Estimates from a network trained on simulations for real and hypothetical materials (not calculations):

orthorhombic Hf₂₄InIr₃Rh₂₀ (space group P2₁2₁2₁, No. 19) by ML-r²SCAN => R(550 nm) 44.0 %
tetragonal KLiCuP₂O₇ (space group P4/mnc, No. 128) by ML-r2SCAN shifted to the HSE06 gap => long-wavelength birefringence 0.041
monoclinic HfV₂N₃ (space group C2/m, No. 12) by ML-r²SCAN => maximum local magnetic moment 1.56 Bohr magnetons
rhombohedral Zr₄Pt₂Cu (space group R3̄m, No. 166) by ML-r²SCAN => transverse contraction ratio 0.385
monoclinic Ti₂VGaPt₄ (space group P2/m, No. 10) by ML-r²SCAN => highest spin moment in any atom-centred sphere 1.75 Bohr magnetons
orthorhombic LuNbO₃ (space group Ima2, No. 46) by ML-r2SCAN+rVV10 shifted to the HSE06 gap => reciprocal dispersive power 6.7
rhombohedral CoHf(BO₃)₂ (space group R3̄, No. 148), at 300 K by ML-r2SCAN+U => κ-weighted median phonon relaxation time 10.2 ps
cubic Ti₃GeC (space group Pm3̄m, No. 221) by ML-r²SCAN => interband part of Im ε(ω) at a photon energy of 2 eV 15.2